Surrogate-model predictions

NiAl(110)–MgB-terminated MgB2(10−14) interface by ML-predicted r2SCAN+rVV10 (remark: this method has passed no lab check, and failed one on pairs that react) → W_sep 2.3 J m⁻²
P-3m1 PdTe2(0001) on P63/mmc Co(10-10) by ML-predicted r2SCAN+rVV10 → W_sep 2.1 J m⁻²
Ag(110) grown on cubic NbN(100) by ML-predicted r2SCAN+rVV10 → W_sep 1.4 J m⁻²
LaZn(110) grown on LaGaO3(100) by ML-predicted r2SCAN+rVV10 (remark: this method failed a lab check: work of separation) → W_sep 2.3 J m⁻²
Pt(111)–MoN-terminated MoN(11−20) interface by ML-predicted r2SCAN+rVV10 (remark: this method has passed no lab check, and failed one on pairs that react) → W_sep 3.6 J m⁻²
Pm-3m TiRe(111) on I4/mmm Dy2O2Te(103) by ML-predicted r2SCAN+rVV10 (remark: this method failed a lab check: work of separation) → W_sep 2 J m⁻²
Ta2Se(001) grown on SiO2(110) (I-42d) by ML-predicted r2SCAN+rVV10 (remark: this method failed a lab check: work of separation) → W_sep 0.6 J m⁻²
NiSb(10-10) grown on hexagonal Co(0001) by ML-predicted r2SCAN+rVV10 → W_sep 2 J m⁻²
Cd(0001)–KTaO3(110) interface by ML-predicted r2SCAN+rVV10 (remark: this method failed a lab check: a work of adhesion's change between two substrates) → W_sep 0.5 J m⁻²
Ti6Ge5(010) grown on Ag(111) by ML-predicted r2SCAN+rVV10 → W_sep 2.1 J m⁻²
TaSe3(10-2) grown on YAg(110) by ML-predicted r2SCAN+rVV10 → W_sep 2 J m⁻²
PdTe(10-11) grown on V3S(100) by ML-predicted r2SCAN+rVV10 → W_sep 2.5 J m⁻²
Ni3Ge(110) grown on Cu2O(110) by ML-predicted r2SCAN+rVV10 (remark: this method failed a lab check: work of separation) → W_sep 3 J m⁻²
CuInTe2(001) grown on SrCuAs(10-10) by ML-predicted r2SCAN+rVV10 → W_sep 1.2 J m⁻²
TiAl(101) grown on AgInSe2(101) by ML-predicted r2SCAN+rVV10 (remark: this method failed a lab check: work of separation) → W_sep 1.9 J m⁻²
ScF3(100) grown on MgO(100) by ML-predicted r2SCAN+rVV10 → W_sep 0.4 J m⁻²
Ag(100) grown on Sr2In2O5(100) by ML-predicted r2SCAN+rVV10 (remark: this method failed a lab check: work of separation) → W_sep 1.4 J m⁻²
Cu2SnTe3(010) grown on CsGeI3(11-20) by ML-predicted r2SCAN+rVV10 (remark: this method failed a lab check: work of separation) → W_sep 0.3 J m⁻²
Gd2BiO2(001) grown on La4Ti3O12(10-14) by ML-predicted r2SCAN+rVV10 (remark: this method failed a lab check: work of separation) → W_sep 2.1 J m⁻²
P63/mcm Ta5N6(0001) on P63/mmc Dy(0001) by ML-predicted r2SCAN+rVV10 → W_sep 3.3 J m⁻²
Pnma LaFeO3(110) on Pnma LaGaO3(110) by ML-predicted r2SCAN+rVV10 → W_sep 3.2 J m⁻²
Ca(001) on ReO3(110) (rhenium trioxide structure) by ML-predicted r2SCAN+rVV10 (remark: this method has passed no lab check, and failed one on pairs that react) → W_sep 2.7 J m⁻²
TaC(100) grown on BeF2(01-11) by ML-predicted r2SCAN+rVV10 (remark: this method failed a lab check: work of separation) → W_sep 1.3 J m⁻²
Ag2BaS2(0001) grown on SrO(100) by ML-predicted r2SCAN+rVV10 → W_sep 0.9 J m⁻²
Fm-3m YB12(110) on Fm-3m Al(111) by ML-predicted r2SCAN+rVV10 → W_sep 2.6 J m⁻²
SiTe2(0001) grown on BaAu2P4(011) by ML-predicted r2SCAN+rVV10 (remark: this method failed a lab check: work of separation) → W_sep 0.7 J m⁻²
Cu2HgSiS4(010) grown on cubic CdSe(110) by ML-predicted r2SCAN+rVV10 → W_sep 0.5 J m⁻²
NiSi2(111) grown on ZnO(10-10) by ML-predicted r2SCAN+rVV10 (remark: this method failed a lab check: work of separation) → W_sep 1.8 J m⁻²
Sn(110) grown on SmRh(111) by ML-predicted r2SCAN+rVV10 → W_sep 2.8 J m⁻²
HfB12(100) grown on SiC(110) (F-43m) by ML-predicted r2SCAN+rVV10 (remark: this method failed a lab check: work of separation) → W_sep 3.8 J m⁻²
TiTe2(0001) grown on Nb3Pt(111) by ML-predicted r2SCAN+rVV10 → W_sep 2.2 J m⁻²
InS(010) grown on KBiS2(10-14) by ML-predicted r2SCAN+rVV10 → W_sep 0.9 J m⁻²